Estimates, from a fitted model

Columns: ML-estimated forbidden gap [electronvolts]; ML-estimated bulk modulus [GPa]; ML-estimated enthalpy of formation ΔH_f [eV/atom]; ML-estimated thermal conductivity [W/(m K)]
Rb2MnP4O12: 5.08, 42.0, -2.5, 1.77
Li2.76Na0.24Sb: 1.53, 27.4, -0.69, 2.80
Pr0.9Ca0.1CoO3: 0.83, 171, -2.6, 4.05
BaHfSb4Se9: 0.86, 34.9, -0.77, 0.50
Rb4P2PdTe8: 1.01, 14.6, -0.60, 0.64
Ba2GdInS5: 2.90, 51, -2.0, 0.99
In1.9Al0.1CdS4: 2.39, 76, -0.8, 2.50
Ba1.4Sr0.6B5HS10: 3.52, 23.2, -1.0, 1.31